Rough figures, taken from calculations and perturbed at random.

Using approximate r2SCAN+rVV10 with HSE06 band edges, we find that the conduction band lineup (top layer measured from the bottom layer) for a MoSe2/antimonene van der Waals heterostructure is about -0.41 eV.
Next is a Sb2Te3/SbI3 van der Waals heterostructure, where approximate r2SCAN+rVV10 with HSE06 band edges puts the conduction band lineup (top layer measured from the bottom layer) at -0.16 eV.
For WSTe on Mo0.25W0.75Se2, we find the approximate r2SCAN+rVV10 with HSE06 band edges conduction band lineup (top layer measured from the bottom layer) to be about 0.6 eV.
In the approximate r2SCAN+rVV10 with HSE06 band edges description of a HfSe3/BiITe van der Waals heterostructure, the conduction band lineup (top layer measured from the bottom layer) is about 0.0 eV.
The table lists the approximate r2SCAN+rVV10 with HSE06 band edges conduction band lineup (top layer measured from the bottom layer) for a PdS2/MoSe2 van der Waals heterostructure as 0.29 eV.
At the approximate r2SCAN+rVV10 with HSE06 band edges level, the conduction band lineup (top layer measured from the bottom layer) for HgI2 on Mo0.75W0.25S2 is 0.3 eV.
Here the conduction band lineup (top layer measured from the bottom layer) for a HfNI/In2Se3-tet van der Waals heterostructure is given by approximate r2SCAN+rVV10 with HSE06 band edges as -0.15 eV.
In the case of a SnSe2/antimonene van der Waals heterostructure (remark: unreliable, as it has next to no gap), the conduction band lineup (top layer measured from the bottom layer) from approximate r2SCAN+rVV10 with HSE06 band edges is -1.22 eV.
